A fitted model's guesses for materials that may not exist (not simulated directly)

Calculations on the (0001) KCo2O4 surface [R-3m, No. 166] with an ML model of the study of adsorption in HSE06+D4 (starting from r2SCAN's structures) yield a N* adsorption energy ΔE_ads (hybrid DFT, HSE06+D4) of 3.00 eV.
Calculations on the (0001) Ti2Y2N surface [P-3m1, No. 164] with an ML model of the study of adsorption in HSE06+D4 (starting from r2SCAN's structures) yield a H* adsorption energy ΔE_ads (hybrid DFT, HSE06+D4) of -1.40 eV.
Calculations on the (001) YMgSn2 surface [I-42m, No. 121] with ML-RPBE yield a RPBE-calculated adsorption energy E_ads for COOH of -0.94 eV.
Calculations on the (001) OsGeO4 surface [I4_1/a, No. 88] with ML-RPBE yield an Ead of Cl using RPBE of 0.19 eV.
With an ML model of the study of adsorption in HSE06 (starting from r2SCAN+rVV10's structures), we obtain for the (010) surface of SmMoO4 [C2/c] a sulfur adsorption energy calculated with the HSE06 hybrid functional of -0.20 eV.
Calculations on the (100) Be2FeTi3N6 surface [Fd-3m, No. 227] with ML-DFT (r2SCAN) yield an OH adsorption energy (r2SCAN) of -0.60 eV.
Calculations on the (100) K2OsO4 surface [I4/mcm, No. 140] with ML-RPBE yield an Ead of S using RPBE of 0.37 eV.
Calculations on the (131) ZrTi3Nb surface [C2/m, No. 12] with ML-BEEF-vdW, on RPBE's structures yield an O adsorption energy (BEEF-vdW) of -3.30 eV.
Calculations on the (111) Zr3ZnO surface [Pm-3m, No. 221] with ML-RPBE yield an Ead of C using RPBE of 0.85 eV.
With ML-RPBE, we obtain for the (10-10) Gd3Ga2In4 surface [P-6, No. 174] a RPBE-calculated adsorption energy E_ads for CH3 of 0.52 eV.
With ML-DFT (r2SCAN), we obtain for the (100) surface of V5Ir [Cmmm] an adsorption energy E_ads of H at the r2SCAN level of -1.17 eV.
Calculations on the (001) Zr5PtZn4 surface [P4/mmm, No. 123] with ML-RPBE yield an Ead of N using RPBE of -2.60 eV.
With ML-DFT (r2SCAN), we obtain for the (021) surface of Y2PtZn5 [Cmcm] an adsorption energy E_ads of O at the r2SCAN level of -2.21 eV.
Calculations on the (111) Mn2Ga2O7 surface [Fd-3m, No. 227] with ML-RPBE yield an Ead of Cl using RPBE of 0.18 eV.
Calculations on the (111) surface of EuO [Fm-3m] with an ML model of the study of adsorption in HSE06 (starting from r2SCAN+rVV10's structures) yield a ΔE_ads(CO) at the HSE06 level of -0.98 eV.
With ML-RPBE, we obtain for the (111) ZnUS surface [P4/nmm, No. 129] an Ead of O using RPBE of -1.84 eV.
Calculations on the (0001) surface of Ti6HN2 [P-31m] with ML-RPBE yield a RPBE-calculated adsorption energy E_ads for CH3 of -0.15 eV.
With ML-RPBE, we obtain for a (100)-oriented surface of VO(PaO4) [Pnma, No. 62] a RPBE-calculated adsorption energy E_ads for H2O of -0.56 eV.
Calculations on the (130) YPdMn surface [Cmcm, No. 63] with an ML model of the study of adsorption in HSE06 (starting from r2SCAN's structures) yield a ΔE_ads(CH3) at the HSE06 level of 0.20 eV.
With ML-DFT (r2SCAN), we obtain for the (100) Cu6SnHg3Ge2Te9Se3 surface [I4mm, No. 107] a CH3 adsorption energy (r2SCAN) of 0.72 eV.
Calculations on the (100) Y5Ru4Sn surface [P4/mmm, No. 123] with ML-RPBE yield an Ead of N using RPBE of -1.42 eV.
With an ML model of the study of adsorption in HSE06+D4 (starting from r2SCAN's structures), we obtain for the (10-10) surface of Ge3Se4 [R-3m] a HSE06-D4 adsorption energy of CO of -0.24 eV.
With ML-RPBE, we obtain for the (11-20) Y2NiGe3 surface [P6/mmm, No. 191] an Ead of O using RPBE of -1.43 eV.
With ML-RPBE, we obtain for the (011) LaAu5Ge2 surface [Immm, No. 71] a RPBE-calculated adsorption energy E_ads for CO of -0.36 eV.